Al (001)/Li2O (111) (antifluorite type) stack | ML-r²SCAN+rVV10 with HSE06 band edges | Ec − EF at the interface: 5.00 eV
Ir (111)/KCl (001) (rock salt type) stack | ML-r²SCAN+rVV10 with HSE06 band edges | Ec − EF at the interface: 3.60 eV
Ir(001) on NaCl(001) (rock salt structure) | ML-r²SCAN+rVV10 with HSE06 band edges | Ec − EF at the interface: 3.17 eV
CoAl (110)/TiO2 (101) (anatase structure) stack | ML-r²SCAN+rVV10 with HSE06 band edges | Ec − EF at the interface: 0.14 eV
Cu (001)/SiO2 (111) (α-cristobalite structure) stack | ML-r²SCAN+rVV10 with HSE06 band edges | Ec − EF at the interface: 4.51 eV
Ta (110)/SiC (11−20) (4H structure) stack | ML-r²SCAN+rVV10 with HSE06 band edges | Ec − EF at the interface: 1.28 eV
Sn (100)/MgO (001) (rock salt type) stack | ML-r²SCAN+rVV10 with HSE06 band edges | Ec − EF at the interface: 3.94 eV
Bi (0001)/CaO (001) (rock salt type) stack | ML-r²SCAN+rVV10 with HSE06 band edges | Ec − EF at the interface: 3.65 eV
Ni (001)/LaScO3 (100) (orthorhombic perovskite type) stack | ML-r²SCAN+rVV10 with HSE06 band edges | Ec − EF at the interface: 2.27 eV
Tl(0001) on Si2N2O(110) (sinoite structure) | ML-r²SCAN+rVV10 with HSE06 band edges | Ec − EF at the interface: 4.13 eV
Pb (111)/Li-terminated LiAlO2 (101) (γ-LiAlO2 type) stack | ML-r²SCAN+rVV10 with HSE06 band edges | Ec − EF at the interface: 2.81 eV
Os(0001) on MgWO4(−111) (wolframite structure) | ML-r²SCAN+rVV10 with HSE06 band edges | Ec − EF at the interface: 1.14 eV
Zr (0001)/SrHfO3 (001) (orthorhombic perovskite type) stack | ML-r²SCAN+rVV10 with HSE06 band edges | Ec − EF at the interface: 1.03 eV
Cr (110)/Ca-terminated CaSnO3 (010) (orthorhombic perovskite type) stack | ML-r²SCAN+rVV10 with HSE06 band edges | Ec − EF at the interface: 0.13 eV
Sn(100) on SrF2(110) (fluorite structure) | ML-r²SCAN+rVV10 with HSE06 band edges | Ec − EF at the interface: 3.90 eV
Cu (111)/BaWO4 (101) (scheelite type) stack | ML-r²SCAN+rVV10 with HSE06 band edges | Ec − EF at the interface: 2.95 eV
Ni (111)/CaWO4 (001) (scheelite type) stack | ML-r²SCAN+rVV10 with HSE06 band edges | Ec − EF at the interface: 1.36 eV
Cd(0001) on Al2O3(11−20) (corundum structure) | ML-r²SCAN+rVV10 with HSE06 band edges | Ec − EF at the interface: 2.55 eV
Sr(001) on Li-ended LiAlO2(101) (γ-LiAlO2 structure) | ML-r²SCAN+rVV10 with HSE06 band edges | Ec − EF at the interface: 0.85 eV
Ru (0001)/Li2CO3 (001) (zabuyelite type) stack | ML-r²SCAN+rVV10 with HSE06 band edges | Ec − EF at the interface: 4.07 eV
Ta (110)/In2O3 (11−20) (corundum structure) stack | ML-r²SCAN+rVV10 with HSE06 band edges | Ec − EF at the interface: -0.71 eV
Ru (0001)/BN (110) (zinc blende structure) stack | ML-r²SCAN+rVV10 with HSE06 band edges | Ec − EF at the interface: 3.23 eV
Ni (111)/YTaO4 (010) (M′-fergusonite type) stack | ML-r²SCAN+rVV10 with HSE06 band edges | Ec − EF at the interface: 1.24 eV
Nb(110) on Ti-ended PbTiO3(100) (tetragonal perovskite structure) | ML-r²SCAN+rVV10 with HSE06 band edges | Ec − EF at the interface: 0.31 eV